## monoclinic Cu1 Mg4 O5 in C2/m, O vacancy
ML-DD-RSH-CAM results
remark: further charges may be stable
transition level above valence band (0/-1): 4.9 eV

## rhombohedral Cu3 P2 Rb3 in R-3m, In on the P site
ML-hybrid DFT (HSE06) results
remark: further charges may be stable
transition level above valence band (0/-1): 1.2 eV

## Be2GeSiAs4 in I-4, Al on Ge's site
ML-r2SCAN with HSE06 band edges results
remark: further charges may be stable
transition level above valence band (0/-1): 0.0 eV

## monoclinic F10 Mg3 Sr2 in C2/m, native F interstitial
ML-r2SCAN with HSE06 band edges results
remark: further charges may be stable
transition level above valence band (0/-1): 2.5 eV

## tetragonal Eu1 Gd2 S4 in I-42d, S-on-Gd antisite defect
ML-hybrid DFT (HSE06) results
remark: further charges may be stable
transition level above valence band (0/-1): 0.5 eV

## tetragonal Bi3 Cl1 O10 Y4 in I4₁/acd, Sn on the Bi site
ML-DD-RSH-CAM results
remark: further charges may be stable
transition level above valence band (0/-1): 2.4 eV

## Y2Hf2O5Se2 in I4/mmm, Fe on Y's site
ML-r2SCAN with HSE06 band edges results
remark: further charges may be stable
transition level above valence band (0/-1): 0.9 eV

## cubic O1 Sr1 in Fm-3m, F on the O site
ML-DD-RSH-CAM results
remark: further charges may be stable
transition level above valence band (0/-1): 6.5 eV

## monoclinic Cs1 Se3 Te1 in P2₁/c, N on the Se site
ML-hybrid DFT (HSE06) results
remark: further charges may be stable
transition level above valence band (0/-1): 0.2 eV

## BaSiO3 in R-3m, Sb on O's site
ML-hybrid DFT (HSE06) results
remark: further charges may be stable
transition level above valence band (0/-1): 3.0 eV

## orthorhombic ordered Sn₀.₈₇₅Ge₀.₁₂₅O₂ in Immm, Al on the Ge site
ML-hybrid DFT (HSE06) results
remark: further charges may be stable
transition level above valence band (0/-1): 0.6 eV

## hexagonal In1 P1 in P6₃mc, Y on the In site
ML-DD-RSH-CAM results
remark: further charges may be stable
transition level above valence band (0/-1): 2.1 eV

## trigonal As2 Be2 Sn1 in P-3m1, Ni on the Sn site
ML-hybrid DFT (HSE06) results
remark: further charges may be stable
transition level above valence band (0/-1): 0.1 eV

## tetragonal ordered In₀.₇₅Ga₀.₂₅N in I-42m, native N interstitial
ML-DD-RSH-CAM results
remark: further charges may be stable
transition level above valence band (0/-1): 1.5 eV

## cubic C1 Mg2 O4 in Fd-3m, B on the C site
ML-r2SCAN with HSE06 band edges results
remark: further charges may be stable
transition level above valence band (0/-1): 2.3 eV

## orthorhombic Al1 P1 Se4 Si1 Zn2 in C222₁, In on the Si site
ML-hybrid DFT (HSE06) results
remark: further charges may be stable
transition level above valence band (0/-1): 0.4 eV

## tetragonal Ga2 Te4 Zn1 in I-4, Mg on the Ga site
ML-hybrid DFT (HSE06) results
remark: further charges may be stable
transition level above valence band (0/-1): 0.0 eV

## orthorhombic Ba2 N3 V1 in Cmce, H at an interstitial site
ML-DD-RSH-CAM results
remark: further charges may be stable
transition level above valence band (0/-1): 2.5 eV

## Be2SeF2 in I4/mmm, F vacancy
ML-DD-RSH-CAM results
remark: further charges may be stable
transition level above valence band (0/-1): 4.6 eV

## Cd4Te3Se in P-43m, N on Te's site
ML-r2SCAN+rVV10 with HSE06 band edges results
remark: further charges may be stable
transition level above valence band (0/-1): 0.1 eV

## orthorhombic Ga2 O5 Zr1 in Pnma, Mg on the Ga site
ML-DD-RSH-CAM results
remark: further charges may be stable
transition level above valence band (0/-1): 2.0 eV

## monoclinic O9 V2 Zn4 in P2₁, Al on the vanadium site
ML-hybrid DFT (HSE06) results
remark: further charges may be stable
transition level above valence band (0/-1): 0.8 eV

## rhombohedral Sb2 Te3 in R-3m, Sn on the Sb site
ML-r2SCAN+rVV10 with HSE06 band edges results
remark: further charges may be stable
transition level above valence band (0/-1): 0.0 eV

## triclinic Na4 O5 Po1 in P-1, N on the O site
ML-r2SCAN with HSE06 band edges results
remark: further charges may be stable
transition level above valence band (0/-1): 2.3 eV